Estimates, from a fitted model

# ML-estimated band-gap energy [electron-volts]; ML-estimated Debye temperature [kelvins]
Mg₂Ge₀.₃₉Si₀.₆₁ is 0.76 531
SmNbAs4Se10 is 1.0 201
H₈C₂SeS₂Pd₀.₀₂O₃.₉₈Cl₂ is 3.9 214
Rb2BaSi3Se8 is 2.9 169
Y₂Sn₀.₀₃Ge₀.₉₇I₂ is 0.50 193
CsErTi2S6 is 1.1 238
Rb₃YSe₃ (space group No. 161) is 2.7 158
Ru₀.₇₅Ce₀.₂₅O₂ is 0.20 467
NIBr₆ is 2.0 109
Te0.54Se0.46 is 0.9 155
K2BaZnSb2 is 0.8 190
InSb₀.₉₅As₀.₀₅ is 0.16 208
Cs₂LaCl₅ is 7.0 166
CrSiBr₆ (space group No. 12) is 2.6 132
Nd₂CoIrO₆ is 0.36 340
La₂Cu₃GaTe₆ is 0.65 212